ML estimates for real and hypothetical materials:

When Sr3LaBiS6 in R-3c is calculated with ML-r²SCAN+rVV10 and r²SCAN, the effective mass of the electron polaron is 2.29 m₀.
When K₃BiSb₆Se₁₂ in P-3 is calculated with ML-r²SCAN+rVV10 and r²SCAN, the effective mass of the electron polaron is 0.49 m₀.
We ran ML-r2SCAN on Ag3SiF7 in Cm and found that its effective mass of the electron polaron is 1.63 m₀.
When the lanthanum niobium sulfide La₃NbS₇ in P1 is calculated with ML-r2SCAN, the effective mass of the electron polaron is 3.30 m₀.
We ran ML-r2SCAN on NaYS2 in I-4 and found that its effective mass of the electron polaron is 1.01 m₀.
We ran ML-r²SCAN+rVV10 and r²SCAN on the neodymium cadmium selenide Nd₂Cd₆Se₉ in P-31m and found that its effective mass of the electron polaron is 0.186 m₀.
We ran ML-r2SCAN on beryllium silicon nitride (BeSiN₂) in Pna2₁ and found that its effective mass of the electron polaron is 0.60 m₀.
We ran ML-r2SCAN on the bismuth ruthenium oxide BiRuO₅ in P2₁ and found that its effective mass of the electron polaron is 2.55 m₀.
When La₂OF₄ in R-3m is calculated with ML-r2SCAN, the effective mass of the electron polaron is 14.0 m₀.
When MgInAlS4 in I-4 is calculated with ML-r²SCAN+rVV10 and r²SCAN, the effective mass of the electron polaron is 0.359 m₀.
When ZnIn₂Se₃S in P1 is calculated with ML-r²SCAN+rVV10 and r²SCAN, the effective mass of the electron polaron is 0.170 m₀.
We ran ML-r²SCAN+rVV10 and r²SCAN on Cs₂SiSe₃ in C2/m and found that its effective mass of the electron polaron is 2.52 m₀.
We ran ML-r2SCAN on HoN in Fm-3m and found that its effective mass of the electron polaron is 0.205 m₀.
We ran ML-r2SCAN on the lanthanum magnesium antimonide LaMg₃Sb₃ in P6₃/mmc and found that its effective mass of the electron polaron is 0.56 m₀.
We ran ML-r2SCAN on BaSr₂BeSi₂O₈ in P2₁/c and found that its effective mass of the electron polaron is 0.84 m₀.
We ran ML-r2SCAN on the indium iron tungsten oxide InFeWO₆ in P-31c and found that its effective mass of the electron polaron is 4.8 m₀.
We ran ML-r2SCAN on the tin vanadium oxide SnV₂O₇ in Pa-3 and found that its effective mass of the electron polaron is 4.5 m₀.
We ran ML-r²SCAN+rVV10 and r²SCAN on Ga₉Sb₇Se₉ in P3m1 and found that its effective mass of the electron polaron is 0.233 m₀.
We ran ML-r2SCAN on tungsten dinitride (WN₂) in P-6m2 and found that its effective mass of the electron polaron is 0.56 m₀.
We ran ML-r2SCAN on the magnesium zinc phosphide MgZn₂P₂ in P-4m2 and found that its effective mass of the electron polaron is 0.309 m₀.
We ran ML-r²SCAN+rVV10 and r²SCAN on CHRbN2 in P212121 and found that its effective mass of the electron polaron is 1.54 m₀.
We ran ML-r²SCAN+rVV10 and r²SCAN on the bismuth magnesium telluride Bi₂Mg₃Te₆ in R-3m and found that its effective mass of the electron polaron is 0.304 m₀.
We ran ML-r2SCAN on Sr₂Zr₂CO₈ in R3 and found that its effective mass of the electron polaron is 9.6 m₀.
When strontium pentafluoroaluminate (SrAlF₅) in C2/c is calculated with ML-r2SCAN, the effective mass of the electron polaron is 1.64 m₀.